Output of a DFT surrogate for known or invented materials

Calculations on the (122) surface of La2Mg4AgAu (space group Amm2) with ML-r2SCAN yield a vacuum work function of 3.31 eV.

Calculations on the (001) surface of MgZr4S8 (space group P-1) with ML-r2SCAN+D4 yield a vacuum work function of 3.90 eV.